Formula, Functional, Remark, Effective work function [eV]
crystalline TaNiC2 on amorphous HfO2 with 2 O/nm² between them, ML-DFT-r2SCAN, a learned potential made the glass; this method failed a lab check, 4.77
SnV on an a-HfO2 substrate, ML-DFT-r2SCAN, a learned potential made the glass; this method failed a lab check, 4.19
Pb3Pt on amorphous HfO2, ML-DFT-r2SCAN, a learned potential made the glass; this method failed a lab check, 4.15
largely disordered Ag3Ru on amorphous ZrO2 with 7 O/nm² between them, ML-DFT-r2SCAN, a learned potential made the glass; this method failed a lab check, 5.78
"crystalline Hf3Mn on an a-HfSiO4 substrate, interfacial oxygen 7 nm⁻²", ML-DFT-r2SCAN, a learned potential made the glass; this method failed a lab check, 3.86
crystalline MoMnN2 on an a-HfO2 substrate, ML-DFT-r2SCAN, a learned potential made the glass; this method failed a lab check, 4.05
"Ni3Be on an a-HfO2 substrate, interfacial oxygen 2 nm⁻²", ML-DFT-r2SCAN, a learned potential made the glass; this method failed a lab check, 4.52
crystalline Ni3Ir on amorphous HfSiO4 with 7 O/nm² between them, ML-DFT-r2SCAN, a learned potential made the glass; this method failed a lab check, 6.17
Cd3Os on amorphous HfSiO4 with 2 O/nm² between them, ML-DFT-r2SCAN, a learned potential made the glass; this method failed a lab check, 4.55
Ru3Tl on an a-HfSiO4 substrate, ML-DFT-r2SCAN, a learned potential made the glass; this method failed a lab check, 4.35
"largely disordered Al3Ir on an a-HfO2 substrate, interfacial oxygen 4.5 nm⁻²", ML-DFT-r2SCAN, a learned potential made the glass; this method failed a lab check, 3.54
crystalline Ru3Pt on an a-ZrO2 substrate, ML-DFT-r2SCAN, a learned potential made the glass; this method failed a lab check, 4.75
Pt3Cu on an a-ZrO2 substrate, ML-DFT-r2SCAN, a learned potential made the glass; this method failed a lab check, 4.95
"Ti3Mg on an a-Al2O3 substrate, interfacial oxygen 2 nm⁻²", ML-DFT-r2SCAN, a learned potential made the glass; this method failed a lab check, 3.51
crystalline Hf3TaN4 on amorphous ZrO2, ML-DFT-r2SCAN, a learned potential made the glass; this method failed a lab check, 4.08
Ti3Si on an a-SiO2 substrate, ML-DFT-r2SCAN, a learned potential made the glass; this method failed a lab check, 3.87